# Values estimated by a neural network (not calculations)

formula	method	remark	valence offset (film less substrate) [eV]
cubic GaSb(100)/cubic Tl2PtCl6(111) interface	ML-r2SCAN+rVV10 with HSE06 band edges	-	2.3
monoclinic BaTi2O5(001)/spinel ZnAl2S4(110) interface	ML-r2SCAN+rVV10 with HSE06 band edges	-	0.3
rhombohedral KErS2(10-14)/tetragonal AlInAs2(100) [zincblende (110)] interface	ML-r2SCAN+rVV10 with HSE06 band edges	4f levels left out	-1.5
Fm-3m GeTe(100) on P63/mmc BaAgSb(0001), fit 2	ML-r2SCAN+rVV10 with HSE06 band edges	-	-0.6
cubic SrSe(100)/cubic Ge(111) interface	ML-r2SCAN+rVV10 with HSE06 band edges	-	-2.0
cubic SrZrO3(110)/hexagonal LaSeF(10-10) interface	ML-r2SCAN+rVV10 with HSE06 band edges	-	-1.7
rhombohedral GeTe(11-20)/tetragonal SnO(001) interface	ML-r2SCAN+rVV10 with HSE06 band edges	-	0.0
cubic CdS(110)/cubic CsH(100) interface, coincidence cell 2	ML-r2SCAN+rVV10 with HSE06 band edges	-	-0.3
Pa-3 PtAs2(100) on Pnma Sb2Se3(100)	ML-r2SCAN+rVV10 with HSE06 band edges	-	0.4
Fm-3m Li2Te(111) on P-42m AgIn5Se8(001)	ML-r2SCAN+rVV10 with HSE06 band edges	-	1.0
hexagonal WS2(0001)/cubic In2O3(100) interface, coincidence cell 2	ML-r2SCAN+rVV10 with HSE06 band edges	-	1.7
orthorhombic Sb2S3(101)/rhombohedral RbLaSe2(10-14) interface	ML-r2SCAN+rVV10 with HSE06 band edges	-	-0.3
Ruddlesden-Popper Ca3Ti2O7(100)/cubic CsCl(110) interface	ML-r2SCAN+rVV10 with HSE06 band edges	-	1.5
orthorhombic LiC(101)/hexagonal BaNiO3(11-20) interface	ML-r2SCAN+rVV10 with HSE06 band edges	-	0.5
cubic ZnS(110)/cubic La2O3(110) interface	ML-r2SCAN+rVV10 with HSE06 band edges	-	1.4
Cc Ga2Se3(010) on P-3m1 BaMg2P2(10-11)	ML-r2SCAN+rVV10 with HSE06 band edges	-	-0.4
orthorhombic RuAs2(010)/cubic RbCaF3(100) interface	ML-r2SCAN+rVV10 with HSE06 band edges	-	3.2
orthorhombic Rh2O3(100)/rhombohedral InF3(01-12) interface	ML-r2SCAN+rVV10 with HSE06 band edges	-	4.0
cubic Cu3TaS4(110)/triclinic HfZrO4(001) [baddeleyite (001)] interface	ML-r2SCAN+rVV10 with HSE06 band edges	-	2.6
tetragonal PtS(101)/zinc-blende ZnTe(110) interface, coincidence cell 2	ML-r2SCAN+rVV10 with HSE06 band edges	-	-0.1
rhombohedral NaNO3(0001)/hexagonal ScSe(0001) interface	ML-r2SCAN+rVV10 with HSE06 band edges	-	-3.4
tetragonal CuGaTe2(110)/β-SiB3(010) interface	ML-r2SCAN+rVV10 with HSE06 band edges	-	0.9
R-3m LaSb5O12(10-14) on C2/m Al2O3(100)	ML-r2SCAN+rVV10 with HSE06 band edges	-	0.0
R-3 MgTiO3(0001) on P63/mmc TlInS2(0001)	ML-r2SCAN+rVV10 with HSE06 band edges	-	-2.9
orthorhombic SiS2(100)/tetragonal Na2HgO2(001) interface	ML-r2SCAN+rVV10 with HSE06 band edges	-	-2.4
MoSi2-type OsAl2(001)/orthorhombic Bi2GeO5(100) interface	ML-r2SCAN+rVV10 with HSE06 band edges	-	2.2
cubic K2SnCl6(111)/cubic InP(110) interface	ML-r2SCAN+rVV10 with HSE06 band edges	-	-2.8
cubic CdS(100)/cubic Rb2S(110) interface	ML-r2SCAN+rVV10 with HSE06 band edges	-	-0.5
hexagonal KSnAs(10-10)/hexagonal MoTe2(0001) interface	ML-r2SCAN+rVV10 with HSE06 band edges	-	1.2
Fm-3m CaF2(111) on F-43m InP(111)B	ML-r2SCAN+rVV10 with HSE06 band edges	-	-5.1
anti-Ruddlesden-Popper Ca4P2O(001)/tetragonal BaTiO3(100) interface	ML-r2SCAN+rVV10 with HSE06 band edges	-	2.9
orthorhombic Si2N2O(110)/perovskite LaLuO3(001) interface	ML-r2SCAN+rVV10 with HSE06 band edges	-	0.3